# A fitted model's guesses for known or invented materials

ML-HSE06 + SOC run on Mg0.875Hg0.125Se/AlSb0.75As0.25 heterostructure grown on GaSb(001) (remark: this method failed a lab check) finished: valence-band edge of Hg0.125Mg0.875Se above that of AlAs0.25Sb0.75 = -1.62 eV
ML-HSE06 + SOC run on ZnTe/MgTe0.6875Se0.3125 heterostructure grown on GaSb(110) (remark: this method failed a lab check) finished: valence-band edge of ZnTe above that of MgSe0.3125Te0.6875 = 0.77 eV
ML-HSE06 + SOC run on Zn0.3125Hg0.6875Te/Mg0.25Cd0.75Te heterostructure grown on Zn0.5Cd0.5Te(001) (remark: this method failed a lab check) finished: valence-band edge of Hg0.6875Zn0.3125Te above that of Cd0.75Mg0.25Te = 0.45 eV
ML-HSE06 + SOC run on AlP0.3125As0.6875/AlP heterostructure grown on GaAs(001) (remark: this method failed a lab check) finished: valence-band edge of AlAs0.6875P0.3125 above that of AlP = 0.25 eV
ML-HSE06 + SOC run on AlP0.25As0.75/In0.0625Al0.625Ga0.3125As0.9375Sb0.0625 heterostructure grown on Ge(001) (remark: this method failed a lab check) finished: valence-band edge of AlAs0.75P0.25 above that of In0.0625Al0.625Ga0.3125As0.9375Sb0.0625 = -0.45 eV
ML-HSE06 + SOC run on Ga0.625Al0.375P/Ga0.75Al0.25P heterostructure grown on GaAs(001) (remark: this method failed a lab check) finished: valence-band edge of Al0.375Ga0.625P above that of Al0.25Ga0.75P = -0.08 eV
ML-HSE06 + SOC run on In0.4375Ga0.5625As/In0.25Al0.75P on Al0.4375Ga0.5625As(001) (remark: this method failed a lab check) finished: valence-band edge of In0.4375Ga0.5625As above that of In0.25Al0.75P = 0.98 eV
ML-HSE06 + SOC run on InAs0.0625P0.9375/GaAs0.125Sb0.875 on GaSb(001) (remark: this method failed a lab check) finished: valence-band edge of InAs0.0625P0.9375 above that of GaAs0.125Sb0.875 = -0.75 eV
ML-HSE06 + SOC run on InP/MgSe0.8125Te0.1875 on InP(001) (remark: this method failed a lab check) finished: valence-band edge of InP above that of MgSe0.8125Te0.1875 = 0.73 eV
ML-HSE06 + SOC run on AlSb0.9375As0.0625/AlSb0.8125As0.1875 heterostructure grown on InAs(001) (remark: this method failed a lab check) finished: valence-band edge of AlAs0.0625Sb0.9375 above that of AlAs0.1875Sb0.8125 = 0.07 eV
ML-HSE06 + SOC run on Zn0.125Cd0.875Se/InP on GaSb(001) (remark: this method failed a lab check) finished: valence-band edge of Zn0.125Cd0.875Se above that of InP = -0.48 eV
ML-HSE06 + SOC run on In0.9375Al0.0625As0.875Sb0.125/In0.5625Al0.125Ga0.3125As0.5Sb0.5 heterostructure grown on GaAs0.375Sb0.625(001) (remark: this method failed a lab check) finished: valence-band edge of In0.9375Al0.0625As0.875Sb0.125 above that of In0.5625Al0.125Ga0.3125As0.5Sb0.5 = -0.23 eV